# A fitted model's guesses for possibly hypothetical materials (not first-principles results)

With ML-r2SCAN, we obtain for Ba1 O6 Re1 Sr2 (Ama2) an electron effective mass of 2.73 mₑ.
With ML-r2SCAN, we obtain for Ag3 Br1 F2 (Pmmn) an E_form of -0.90 eV atom⁻¹.
With ML-r2SCAN, we obtain for Be1 Ge1 O7 P2 (P3112) a bulk modulus K of 53 GPa.
With ML-r2SCAN, we obtain for In3 La2 Pd2 (C2/m) a plasma frequency of 3.56 eV.
With ML-r2SCAN+rVV10 with HSE06 band edges, we obtain for Pbcn W2C(101) on Pnma LaGaO3(100) (remark: this method failed a lab check) an n-type Schottky barrier of 1.71 eV.
Calculations on a neutral Ni vacancy (V_Ni) in Ge3 La1 Ni1 (Cmmm) (nickel chemical potential at its upper limit) with ML-r2SCAN yield an E_form of 1.31 eV.
Calculations on a substitutional thulium impurity at the copper site in La3CuSiSe7 (P63, hexagonal) with ML-HSE06 (remark: further charges may be stable; 4f levels left out) yield a (+/0) donor level above the valence band of 2.13 eV.
With ML-r2SCAN, we obtain for Ac4O5S (P-3m1) a r2SCAN-calculated ε_inf of 4.40.